Approximate values: calculated results with some random noise added.

For a Σ3(111) grain boundary in Mo with O for its roomy atom, in a 2-fold cell, we find the approximate r2SCAN (Ansatz, on a learned potential's structure, mesh ang: 32) segregation energy normalized by the number of defects to be -1.9 eV.
The short answer is that the approximate DFT (r2SCAN) E_m (3D) for migration of the Zn_Ga–v_Ga pair in gallium(III) arsenide (GaAs) (F-43m, zinc-blende, q = -4) (remark: The guest and the vacancy have formal charges of one sign, so they may repel, and be kept together only by the definition) is about 1.91 eV.
[approximate r2SCAN+rVV10 with HSE06 band edges] The ΔE_c (GdVO4 relative to Ba3P14) for zircon GdVO4 (110) on top of monoclinic Ba3P14 (010) (remark: 4f levels left out) is -1.8 eV.
As for the complex formed by a fluorine-on-oxygen substitution and a fluorine-on-oxygen substitution (FO–FO) in tetragonal STO (I4/mcm) (remark: sensitive to the host's soft mode; the perfect host can distort, which the reference lacks), the association energy (Fermi energy at the conduction band edge, isolated defects minus complex) with approximate hybrid DFT (HSE06) comes out at 0.03 eV.
The approximate DFT (r2SCAN) value of the association energy ((Al_Mg-v_O)^• from Al_Mg^• + v_O^×, isolated defects minus complex) for the complex formed by an aluminum-on-magnesium substitution and a missing oxygen atom (AlMg–VO) in rock-salt magnesia is 0.13 eV.
We report the approximate hybrid DFT (HSE06) metastable (−/0) CTL below the CBM for the complex formed by a phosphorus-on-silicon substitution and a missing zirconium atom (PSi–VZr) in zircon (ZrSiO4) (remark: P_Si–v_Zr can rearrange into a lower defect) as about 5.09 eV.
Modelling interstitial fluorine at the interface of germanium grown on (001)-oriented silicon (1.69×10¹⁴ cm⁻²) with approximate hybrid DFT (HSE06), one finds that the interfacial segregation energy (Si bulk reference) is about -0.18 eV.
This section concerns Zn on Si's site next to interstitial Li in diamond cubic Si (Fd-3m), whose association energy ((Zn_Si-Li_i)′ from Zn_Si′′ + Li_i^•, isolated defects minus complex) in approximate hybrid DFT (HSE06) is about 1.09 eV.
Turning to MgGa2 on AlGaN2(000-1) (remark: this method failed its lab check), the approximate r2SCAN with HSE06 band edges n-type SBH amounts to about 1.12 eV.
The impurity energy in bulk Si0.5Ge0.5 relative to bulk silicon for the Si0.5Ge0.5/Si(110) heterostructure with an interfacial Ge or Si atom replaced by C (1.19×10¹⁴ cm⁻²) (remark: the alloy is an ordered stand-in), according to approximate hybrid DFT (HSE06), is 0.10 eV.
The predicted metastable (0/+) CTL below the CBM for the complex formed by a nitrogen-on-oxygen substitution and a scandium-on-zirconium substitution (NO–ScZr) in m-zirconium dioxide (remark: N_O–Sc_Zr(0) is lower with its parts further apart), using approximate hybrid DFT (HSE06), is about 2.44 eV.
Density functional theory with approximate hybrid DFT (HSE06) puts the metastable (3−/2−) CTL below the CBM for the complex formed by a phosphorus-on-silicon substitution and a phosphorus-on-silicon substitution (PSi–PSi) in zircon-type hafnium orthosilicate at about 0.43 eV.
According to approximate DFT (r2SCAN), the energy difference ΔE for N-site substitution in the first In0.25Ga0.75N atomic layer, measured from the main interface site for As in place of N at the interface of In0.25Ga0.75N on GaN(0001) (2.85×10¹⁴ per cm²) equals -0.04 eV.
The approximate DFT (r2SCAN) number for the E_m (3D) of Li_i diffusion in zinc telluride (ZnTe) (F-43m, zinc-blende, q = +1) is about 0.65 eV.
With approximate hybrid DFT (HSE06), the E_seg (relative to bulk AlN) for Fe replacing Al or Ga at the interface of AlN grown on GaN(0001) (2.85×10¹⁴ cm⁻²) is about 0.0 eV.
With the approximate r2SCAN+rVV10 functional, the W_ad (unrelaxed) for the HfN (100)/1L-ZrNCl junction works out to about 1.64 J/m2.
What does approximate DFT (r2SCAN) give for the W_sep (unrelaxed) of the interface between crystalline V3ScN4 and HfO2, interfacial oxygen 7 nm⁻² (remark: a learned potential made the glass)? about 3.90 J/m2.
Method: approximate hybrid DFT (HSE06); property: (+/2+) CTL below the CBM; structure: F on O's site next to Si on Hf's site in HfSiO4 (I41/amd); value: about 7.08 eV.
